Provenance: each value below was estimated by a machine-learned model emulating the named method, and none was calculated or measured. Some random noise has been added.

With exchange and correlation described by ML-predicted HSE06, the pair dissociation energy (energy needed to split the neutral pair into isolated neutral defects) for a single N atom replacing Si directly beside a substitutional Ru atom in silicon is about 2.1 eV.
For La substituting for Ge adjacent to a single La atom replacing Ge in SiGe, ordered as zinc blende (the real alloy is random) (remark: all defects neutral), ML-predicted HSE06 gives the defect-defect binding energy as 1.2 eV.
The ML-predicted HSE06 pair binding energy (energy of the isolated neutral defects minus that of the neutral pair) for B occupying one Ge site next to interstitial O in SiGe (F-43m) is 1.2 eV.
The predicted binding energy (cost of moving the two defects far apart, all species neutral) for one Co atom in an interstitial position adjacent to interstitial Cu in SiGe, using ML-predicted HSE06, is about 0.6 eV.
ML-predicted HSE06 predicts the pair binding strength (energy by which the neutral pair lies below its separate neutral constituents) for Ba on the Si sublattice paired with the Cu interstitial at nearest-neighbour distance in Si (Fd-3m) to be 2.29 eV.
The ML-predicted HSE06 data give the interstitial binding energy (relative to the existing neutral cluster and a distant neutral interstitial, positive if bound) for the defect in Si made by adding the S interstitial to a monovacancy with two As substituted in its first shell as about 3.8 eV.
The short answer is that the ML-predicted HSE06 pairing energy (isolated neutral defects minus neutral pair, positive if bound) for the Si monovacancy with substitutional Sb on the Si site as its nearest neighbour in SiGe is 1.3 eV.
For a vacant site bordered by one Se and three S in substitutional positions in Ge (Fd-3m), ML-predicted HSE06 gives the total association energy (energy released when the vacancy and all dopants come together, all species neutral) as about 8.3 eV.
According to ML-predicted HSE06, the pairing energy (isolated neutral defects minus neutral pair, positive if bound) for Ba on the Ge sublattice and Ag on a host lattice site side by side in germanium equals 1.6 eV.
